Surrogate-model predictions

Formula  Symmetry  Case  Theory  Result
monoclinic ZrO2  -  Cl at an O site paired with W in place of one Zr atom  ML-predicted HSE06  complex binding energy for total charge -3 1.05 eV
diamond cubic Si  Fd-3m  In on the Si site paired with substitutional Zn on the Si sublattice  surrogate HSE06  binding energy (positive if they attract) (between neutral defects) 1.47 eV
c-In2O3  -  complex of Mo substituting for In and a K atom at an interstitial site  ML-estimated HSE06  neutral complex dissociation energy -0.3 eV
rhombohedral LaAlO3  -  nearest-neighbor pair of an extra, interstitial Cl atom and an extra, interstitial Cl atom  ML-predicted HSE06  association energy for Cl_i(0) + Cl_i(0) → Cl_i–Cl_i(0) 0.86 eV
4H-SiC  -  Cd_C-O_C complex  estimated HSE06  binding energy for Cd_C(-2) + O_C(0) → Cd_C–O_C(-2) 1.4 eV
β-Si3N4  P63/m  Be substituting for Si next to the Re-on-Si substitution  ML-predicted HSE06  neutral-state association energy 4.22 eV
α-Al2O3  -  In on Al's site next to Zn on Al's site  ML-estimated HSE06  complex binding energy for total charge -1 0.05 eV
zinc-blende SiGe  -  complex of Sn replacing a Ge atom and a C interstitial, an ordered alloy  ML-HSE06  neutral binding energy 0.26 eV
cubic InP  F-43m  complex of a single B atom replacing In and the Ca_In substitutional defect at nearest-neighbour separation  surrogate HSE06  defect-pair binding energy for B_In(0) + Ca_In(-1) → B_In–Ca_In(-1) 0.18 eV
hexagonal La2O3  -  nearest-neighbour configuration of a single S atom replacing O and one Zr atom in place of a host La atom  ML-HSE06  fixed-charge binding energy (q = +1) 0.66 eV
cubic BN  -  single Na atom replacing B and a single Ca atom replacing B on neighbouring sites  ML-predicted HSE06  fixed-charge binding energy (q = +1) 2.62 eV
β-Ga2O3  -  Na_Ga substitutional defect adjacent to Ca occupying one Ga site  surrogate HSE06  energy released by the reaction Ca_Ga(-1) + Na_Ga(-1) → Ca_Ga–Na_Ga(-2) -0.05 eV
wurtzite ZnO  -  complex of substitutional Ag on the Zn sublattice and As on the O site  estimated HSE06  binding energy of the complex formed via Ag_Zn(-1) + As_O(-1) → Ag_Zn–As_O(-2) -0.37 eV
wurtzite BeO  -  F on the O site paired with substitutional Mg on the Be sublattice  surrogate HSE06  pair binding energy for a Fermi level at mid-gap 0.35 eV
anatase TiO2  -  1NN complex of the Sn_Ti substitutional defect with Mg substituting for Ti  surrogate HSE06  binding energy in the neutral charge state 0.15 eV
cuprite Cu2O  -  first-neighbour pair formed by a single O vacancy and La substituting for Cu  ML-estimated HSE06  binding energy of the 0 complex 0.55 eV
crystalline InGaZnO4, with Ga and Zn ordered in rows  -  one B atom in place of a host In atom as a nearest neighbour of Mg substituting for Zn  ML-predicted HSE06  binding energy, neutral complex from neutral partners 0.12 eV
zinc-blende GaAs  -  Cl on the As site next to interstitial Ga  ML-predicted HSE06  binding energy (positive if they attract) (Cl_As(0) + Ga_i(+1) + e⁻ → Cl_As–Ga_i(0)) 1.1 eV
bulk 2H-WSe2  -  S on the Se sublattice and the P_Se substitutional defect on neighbouring sites  ML-predicted HSE06  binding energy (positive if they attract) (P_Se(0) + S_Se(0) → P_Se–S_Se(0)) -0.02 eV
tungstenite (WS2)  P63/mmc  Y on W's site next to interstitial S  surrogate HSE06  binding energy (positive if they attract) (Y_W(0) + S_i(0) → Y_W–S_i(0)) 0.83 eV
alpha-quartz GeO2  P3121  complex of P at a site normally held by Ge and one As atom in place of a host Ge atom at nearest-neighbour separation  ML-predicted HSE06  binding energy for E_F pinned at the conduction band's bottom 1.13 eV
zircon, ZrSiO4  -  C atom occupying an O site next to C in place of one Zr atom  ML-estimated HSE06  reaction energy gain for C_O(-2) + C_Zr(0) → C_O–C_Zr(-2) 2.96 eV
monoclinic HfO2  P21/c  nearest-neighbour configuration of the Li interstitial and an extra C atom between lattice sites  ML-HSE06  binding energy of the -3 complex 1.5 eV
α-GaN  -  Ba_Ga-Sc_Ga pair  estimated HSE06  binding energy (positive if they attract) (Fermi level at the valence band's top) 0.18 eV
bixbyite Y2O3  -  complex of one W atom in place of a host Y atom and the Na_i defect at nearest-neighbour separation  ML-estimated HSE06  binding energy of the complex formed via W_Y(-2) + Na_i(+1) → W_Y–Na_i(-1) 1.2 eV
wurtzite AlN  P63mc  complex of the Sc-on-Al substitution and one Cr atom in an interstitial position at nearest-neighbour separation  surrogate HSE06  binding energy (positive if they attract) (Sc_Al(0) + Cr_i(0) → Sc_Al–Cr_i(0)) 0.58 eV
HfSiO4  I41/amd  K-on-Hf substitution next to a single C atom replacing O  ML-HSE06  defect-pair binding energy for C_O(+6) + K_Hf(-3) → C_O–K_Hf(+3) 5.71 eV
cubic diamond (C)  -  interstitial Cr adjacent to the C_i defect  ML-HSE06  neutral complex dissociation energy 5.87 eV
CuAu-type InGaAs2  -  V_In-Cr_i complex, an ordered alloy  ML-estimated HSE06  binding energy (positive if they attract) (v_In(-2) + Cr_i(+1) → v_In–Cr_i(-1)) 1.92 eV
rutile SnO2  P42/mnm  Mn on Sn's site next to interstitial vanadium (V, which isn't a vacancy)  estimated HSE  binding energy for n-type limit, EF = Ec (> 0 is attractive) 1.42 eV
bulk 2H-MoS2  -  single Y atom replacing Mo directly beside Li substituting for Mo  ML-HSE06  pair binding energy (Li_Mo(-1) + Y_Mo(-1) → Li_Mo–Y_Mo(-2)) 0.82 eV